Estimates, from a fitted model

Each compound, then its ML-estimated bandgap [electron-volts]
La0.2Tb1.8O3 is 4.82
Ba0.7Sr0.3MgAsF is 1.80
Rb$_{2}$Sr$_{2}$W$_{3}$O$_{12}$ is 4.24
Ag1.8Na0.2SnSe3 is 0.92
NaTa$_{3}$Mo$_{2}$O$_{12}$ is 1.93
Hg$_{4}$As$_{2}$Br$_{3}$ is 1.63
Cs$_{2}$CuCl$_{1.5}$Br$_{2.5}$ is 1.88
La$_{4}$Mo$_{3}$S$_{6}$O$_{33}$ is 3.82